Rough figures, taken from calculations and perturbed at random.

Within approximate hybrid DFT (HSE06), the pair binding energy (positive if bound) for neutral defects for a Mg–Mg defect pair (Mg$_{Ti}$–Mg$_{Ti}$) in anatase (TiO$_2$) (remark: the host may rearrange around Mg_Ti–Mg_Ti(0)) comes to 1.0 eV.
For a N–S defect pair (N$_{P}$–S$_{P}$) in indium phosphide (InP), the pair binding energy (positive if bound) for neutral defects expected from approximate hybrid DFT (HSE06) is about -0.23 eV.
Result for a Na–Ti defect pair (Na$_{Mg}$–Ti$_{Mg}$) in magnesium oxide (MgO), approximate hybrid DFT (HSE06) level, pair binding energy (positive if bound) for neutral defects: about 5.20 eV.
The pair binding energy (positive if bound) for neutral defects that approximate hybrid DFT (HSE06) assigns to a La–Cu defect pair (La$_{Al}$–Cu$_{i}$) in sapphire (Al$_2$O$_3$) is about 0.5 eV.
The entry for As on Si's site next to Cl on C's site in 4H-SiC (P63mc) records the approximate hybrid DFT (HSE06) pair binding energy (positive if bound) for neutral defects as about 1.58 eV.
Approximate hybrid DFT (HSE06) puts the pair binding energy (positive if bound) for neutral defects for a Be–Te defect pair (Be$_{Ga}$–Te$_{As}$) in CuAu-I ordered InGaAs$_2$ (P$\bar{4}$m2, no. 115, ordered alloy phase) at about 0.69 eV.
Modelling a H–H defect pair (H$_{i}$–H$_{i}$) in sinoite (Si$_2$N$_2$O) with approximate hybrid DFT (HSE06), one finds that the pair binding energy (positive if bound) for neutral defects is 4.30 eV.
Note on a C–N defect pair (C$_{Si}$–N$_{O}$) in α-quartz SiO$_2$ (P3$_2$21, no. 154): pair binding energy (positive if bound) for neutral defects with approximate hybrid DFT (HSE06) is 0.47 eV.
If approximate hybrid DFT (HSE06) is used for a Sn–Zn defect pair (Sn$_{In}$–Zn$_{Ga}$) in indium gallium zinc oxide (InGaZnO$_4$) (P2/m, no. 10, ordered alloy phase), the resulting pair binding energy (positive if bound) for neutral defects is about 2.55 eV.
For a system consisting of a Zr–Zr defect pair (Zr$_{Y}$–Zr$_{Y}$) in cubic Y$_2$O$_3$ (Ia$\bar{3}$, no. 206), the approximate hybrid DFT (HSE06) pair binding energy (positive if bound) for neutral defects is 0.1 eV.
